{"formula": "monoclinic Ba3B10GeO20", "sg": "C2/m", "xc": "ML-DFT-r2SCAN", "m_e* [m_0]": 0.77}
{"formula": "monoclinic BaMgTiF7", "sg": "P21/c", "xc": "ML-r²SCAN+U", "m_e* [m_0]": 45}
{"formula": "cubic zinc pyroarsenate", "sg": "Fd-3m", "xc": "ML-DFT-r2SCAN", "m_e* [m_0]": 0.229}
{"formula": "trigonal BaAg2SiSe4", "sg": "P3121", "xc": "ML-r²SCAN+rVV10", "m_e* [m_0]": 0.228}
{"formula": "NaYCdF6", "sg": "P3", "xc": "ML-DFT-r2SCAN", "m_e* [m_0]": 0.62}
{"formula": "VSiMo2PdRhO14", "sg": "P1", "xc": "ML-r²SCAN+U", "m_e* [m_0]": 3.0}
{"formula": "orthorhombic U2MnPClO8", "sg": "Cmm2", "xc": "ML-r²SCAN+U+rVV10", "m_e* [m_0]": 23.8}
{"formula": "rhombohedral RaCo3P2O8(OH)2", "sg": "R-3m", "xc": "ML-r²SCAN+U", "m_e* [m_0]": 22.7}
{"formula": "orthorhombic Lu2Si4O11", "sg": "C2221", "xc": "ML-DFT-r2SCAN", "m_e* [m_0]": 0.49}
{"formula": "rhombohedral SrSb2Se4", "sg": "R-3m", "xc": "ML-r²SCAN+rVV10", "m_e* [m_0]": 0.210}
{"formula": "cubic zirconium oxysulfide", "xc": "ML-DFT-r2SCAN", "m_e* [m_0]": 1.41}
{"formula": "tetragonal ScBiOSe2", "sg": "P4/nmm", "xc": "ML-HSE06 with spin–orbit coupling", "m_e* [m_0]": 0.167}
{"formula": "monoclinic Rb3Tb2ScTe6", "sg": "C2/m", "xc": "ML-r²SCAN+rVV10", "m_e* [m_0]": 0.60}
{"formula": "monoclinic Te9H10AgNO2", "sg": "P21", "xc": "ML-r²SCAN+rVV10", "m_e* [m_0]": 0.67}
{"formula": "triclinic Cu2Ga3(AsO4)4", "sg": "P1", "xc": "ML-DFT-r2SCAN", "m_e* [m_0]": 21.1}
{"formula": "triclinic C22H32N2NiO10", "sg": "P1", "xc": "ML-r²SCAN+rVV10", "m_e* [m_0]": 19.1}